Tl2Sc2US6 [Pmna] was studied in ML-r²SCAN+rVV10, where its m$_{dh}$* equals 7.9 m_0. fcc Ni(110) grown on tetragonal CuAl$_2$(211) was studied in ML-r²SCAN+rVV10, where its contact potential difference equals 0.01 eV. Within ML-r2SCAN, Nb14CrRh [P4/mmm] is found to have a product of electrical resistivity ρ and carrier mean free path λ of 7.7 ×10⁻¹⁶ Ω m². Sn$_6$IrAl$_2$ [P$\bar{6}$2m] was studied in ML-r2SCAN, where its interband contribution to ε$_2$ at 1.25 eV equals 55.7. Within ML-r²SCAN+rVV10, SrSb$_2$ [Cmm2] is found to have a root-mean-square Fermi velocity of 4.71 ×10⁵ m/s. Within ML-r²SCAN+rVV10 and r²SCAN, Cd2P2Se6 [R-3] is found to have a strongest infrared line wavenumber of 431 cm^-1. Within ML-r²SCAN and HSE06, Lu$_3$Y$_5$O$_{12}$ [P1] is found to have a piezoelectric voltage constant g$_{33}$ maximized over crystal orientation of 1 mV m/N. Ag$_2$MnGeTe$_4$ [I$\bar{4}$] was studied in ML-HSE06, where its estimated E$_g$ (with SOC) equals 0.80 eV. As$_2$O$_3$ [R$\bar{3}$c] was studied in ML-r²SCAN shifted to the HSE06 gap, where its real part of the refractive index for E ∥ c at 589 nm equals 1.95. Within ML-r2SCAN, ZnSnP$_2$O$_7$ [P$\bar{1}$] is found to have a Debye temperature from the mean phonon frequency of 892 K. Within ML-r²SCAN+rVV10, Pb2Ge2Se5 [Pnma] is found to have a lattice vibrational free energy at 1000 K of -516 meV per atom. Within ML-r²SCAN+rVV10, Ba2MgPt3Sn4 [P3m1] is found to have a minimum Drude plasma frequency over polarization directions of 2.89 eV. Within ML-r2SCAN, CuAu$_3$Zn$_2$ [C2/m] is found to have a root-mean-square Fermi velocity of 11.4 ×10⁵ m/s. A germanium-on-gallium substitution in Ga$_3$AlN$_4$ [Pm] (in the growth regime where the defect forms most readily) was studied in ML-r²SCAN with HSE06 band edges (remark: further charges may be stable), where its formation energy E$_f$ of the defect with charge +1 for a Fermi level at the top of the valence band equals -1.83 eV. Within ML-r2SCAN, Zr$_2$AuAl$_3$ [R$\bar{3}$m] is found to have a DOS(E$_F$) of 0.492 per eV per atom. Within ML-r2SCAN, SrAgInTe$_2$ [R3m] is found to have a Young modulus of 32.0 GPa. Within ML-r2SCAN, ScMo$_5$ [Cmmm] is found to have a DOS(E$_F$) of 0.61 per eV per atom. BaTe$_6$ [P2$_1$/m] was studied in ML-r²SCAN+rVV10, where its average volume per atom equals 36.4 Å^3/atom. Within ML-r2SCAN, Ca$_4$SnHg$_2$O$_4$ [P1] is found to have a r2SCAN band gap without spin-orbit coupling of 0.42 eV. Cs$_2$KTaNb$_2$Te$_6$Se$_3$ [Pnma] was studied in ML-r2SCAN, where its electron density-of-states effective mass equals 2.7 m_0. Within ML-r2SCAN, PdCr$_2$S$_4$ [Fd$\bar{3}$m] is found to have a magnetic polarization J of 0.465 T. Within ML-r2SCAN, Hf$_5$NbSi$_4$ [P4/m] is found to have an average volume per atom of 17.5 Å^3/atom. Hf4Fe4Bi2B5 [P-421m] was studied in ML-r2SCAN, where its root-mean-square Fermi velocity equals 2.94 ×10⁵ m/s. HfCeCo$_2$Sb$_2$ [Pm] was studied in ML-r²SCAN shifted to the HSE06 gap, where its ideal solar cell efficiency η (thickness L = 0.5 μm, direct absorption) equals 21.4 %.